# Approximate values from a learned model for materials that may not exist

Within ML-r²SCAN, the neutral point defect v<sub>N</sub> in N<sub>6</sub>RhTi<sub>4</sub> (space group Cmcm) (N-rich conditions) is found to have an E<sub>form</sub> of 0.5 eV.
The neutral point defect v<sub>Be</sub> in AlBe<sub>2</sub>LiS<sub>4</sub> (space group Pmn2<sub>1</sub>) (Be-rich conditions) was studied in ML-r2SCAN+rVV10, where its E<sub>form</sub> equals 5.2 eV.
The neutral point defect v<sub>S</sub> in As<sub>6</sub>Mg<sub>4</sub>N<sub>12</sub>S (space group I-43m) (S-rich conditions) was studied in ML-r²SCAN, where its E<sub>form</sub> equals 3.7 eV.
Within ML-r2SCAN+rVV10, a neutral In vacancy in Hf4AgIn (space group P4/mmm) (In-rich) is found to have an E<sub>form</sub> of 2.4 eV.
The neutral point defect v<sub>Be</sub> in AsBePSn (space group I2<sub>1</sub>2<sub>1</sub>2<sub>1</sub>) (Be-rich conditions) was studied in ML-r²SCAN, where its E<sub>form</sub> equals 3.0 eV.
Within ML-r²SCAN, the neutral point defect v<sub>Se</sub> in GeSe<sub>4</sub>Zn<sub>2</sub> (space group Pnma) (Se-rich conditions) is found to have an E<sub>form</sub> of 1.9 eV.
The neutral point defect v<sub>O</sub> in Ag<sub>2</sub>O<sub>4</sub>PY (space group P6<sub>2</sub>22) (O-rich conditions) was studied in ML-r²SCAN, where its E<sub>form</sub> equals 4.4 eV.
Within ML-r²SCAN, the neutral point defect v<sub>O</sub> in BBaLaO<sub>4</sub> (space group P2<sub>1</sub>2<sub>1</sub>2<sub>1</sub>) (O-rich conditions) is found to have an E<sub>form</sub> of 6.4 eV.
Within ML-r²SCAN, the neutral point defect v<sub>O</sub> in MoNa<sub>2</sub>O<sub>4</sub> (space group P2<sub>1</sub>/c) (O-rich conditions) is found to have an E<sub>form</sub> of 4.9 eV.
A neutral O vacancy in TlIn3O6 (space group Ia-3) (O-rich) was studied in ML-r²SCAN, where its E<sub>form</sub> equals 2.5 eV.
Within ML-r²SCAN, the neutral point defect v<sub>Se</sub> in SSe<sub>4</sub>Zn<sub>5</sub> (space group R3m) (Se-rich conditions) is found to have an E<sub>form</sub> of 3.8 eV.
The neutral point defect v<sub>Pd</sub> in Cu<sub>14</sub>MnPd (space group Amm2) (Pd-rich conditions) was studied in ML-r²SCAN, where its E<sub>form</sub> equals 1.7 eV.
The neutral point defect v<sub>Cu</sub> in Cu<sub>11</sub>Pd<sub>2</sub> (space group I-43m) (Cu-rich conditions) was studied in ML-r²SCAN, where its E<sub>form</sub> equals 1.0 eV.
Within ML-r²SCAN, the neutral point defect v<sub>Cu</sub> in BaCu<sub>2</sub>Si<sub>2</sub> (space group I4/mmm) (Cu-rich conditions) is found to have an E<sub>form</sub> of 0.9 eV.
A neutral Cu vacancy in Fe2Cu9 (space group P21/c) (Cu-rich) was studied in ML-r²SCAN, where its E<sub>form</sub> equals 1.0 eV.
The neutral point defect v<sub>Au</sub> in AuGdO<sub>3</sub> (space group Pbcm) (Au-rich conditions) was studied in ML-r²SCAN, where its E<sub>form</sub> equals 4.3 eV.